Surrogate-model predictions for materials that may not exist (not calculations):

compound; symmetry; theory; average linear thermal expansion coefficient at room temperature [10⁻⁶/K]
MoGa; P-6m2; ML-r2SCAN; 9